ML-r2SCAN meta-GGA predicts that rhombohedral Y6PdCu2Au (R3, rhombohedral) has a bulk over shear modulus of 3.25.

ML-r2SCAN meta-GGA predicts that Cu8Bi3C3O8 (P42/mcm) has an interband ε2 (5 eV) of 5.09.